The (111) surface of K2Ag2SiS4 (Fddd) was studied in ML-r2SCAN, where its adsorption energy of C by r2SCAN equals 4.80 eV.
Within ML-RPBE, the (001) surface of ZnFe2(SO4)4 (P-1) is found to have an adsorption energy of H by RPBE of -0.54 eV.